At the ML-r²SCAN+rVV10 level, orthorhombic CsKAs2P (131) in Fmmm, #69 shows a surface energy γ of 0.30 J/m².

At the ML-r2SCAN level, tetragonal silver antimony selenide (113) in P4/mmm, #123 shows a surface energy γ of 0.22 J/m².

According to ML-r²SCAN+rVV10, cubic PtRh4F12 (211) in I-43m, #217 has a surface energy γ of 0.89 J/m².

According to ML-r2SCAN, orthorhombic Y2Ir2Zn (011) in Immm, #71 has a surface energy γ of 1.48 J/m².

At the ML-r²SCAN+rVV10 level, the (10-10) surface of Nb3MoSe8 in P63/mmc shows a surface energy γ of 0.87 J/m².

At the ML-r²SCAN+rVV10 level, trigonal MgSnBi3W15 (0001) in P-3m1, #164 shows a surface energy γ of 0.25 J/m².

At the ML-r2SCAN level, the (321) surface of Nb42In7Sb7As in Pm-3 shows a surface energy γ of 2.06 J/m².

According to ML-r²SCAN+rVV10, orthorhombic NdSnAs (170) in Cmcm, #63 has a surface energy γ of 0.97 J/m².

At the ML-r2SCAN level, cubic Fe2CrTe (110) in Fm-3m, #225 shows a surface energy γ of 0.66 J/m².

At the ML-r2SCAN level, the (10-1) surface of Cd2ScSbO6 in P21/c shows a surface energy γ of 1.39 J/m².

At the ML-r2SCAN level, tetragonal Ti4CuAg (001) in P4/mmm, #123 shows a surface energy γ of 1.55 J/m².

According to ML-r2SCAN, cubic Rb2KAlCl6 (100) in Fm-3m, #225 has a surface energy γ of 0.18 J/m².

According to ML-r2SCAN, orthorhombic Ta5Pd (151) in Cmmm, #65 has a surface energy γ of 2.63 J/m².

According to ML-r2SCAN, tetragonal V4Mn5Ru (102) in P4/mmm, #123 has a surface energy γ of 2.28 J/m².

At the ML-r²SCAN+rVV10 level, orthorhombic Al4Se3 (100) in Pnnm, #58 shows a surface energy γ of 0.48 J/m².

According to ML-r2SCAN, orthorhombic SrAuGa3 (001) in Cmcm, #63 has a surface energy γ of 0.95 J/m².

According to ML-r2SCAN, the (011) surface of Sr3Y4Sc2Ga4Sn3O8 in Pm has a surface energy γ of 0.91 J/m².

According to ML-r²SCAN+rVV10, monoclinic YP3Se6 (100) in P21/m, #11 has a surface energy γ of 0.22 J/m².

At the ML-PBEsol level, the (11-22) surface of Ta5AgSn3 in P63/mcm shows a surface energy γ of 1.75 J/m².

According to ML-r²SCAN+U, the (010) surface of MgNb2O6 in P21/c has a surface energy γ of 1.06 J/m².

According to ML-r2SCAN, rhombohedral GaSiAsI (11-20) in R3m, #160 has a surface energy γ of 0.51 J/m².

According to ML-PBEsol, orthorhombic MgPtAu (110) in Cmcm, #63 has a surface energy γ of 1.33 J/m².

At the ML-r2SCAN level, tetragonal Sc4Pt3In16 (110) in P4/mmm, #123 shows a surface energy γ of 0.82 J/m².

According to ML-r2SCAN, tetragonal DyFeSi (001) in P4/nmm, #129 has a surface energy γ of 0.79 J/m².